Estimated by a model fitted to DFT

bulk 2H-WS2, Sc at a W site next to an extra, interstitial H atom / ML-estimated HSE06 (remark: shallow levels aren't counted) / thermodynamic charge transition level (0/-1) from the valence band 0.17 eV
α-quartz SiO2, empty O lattice site next to a single Na interstitial / surrogate HSE06 (remark: shallow levels aren't counted) / E(+1/0) − E_VBM 6.03 eV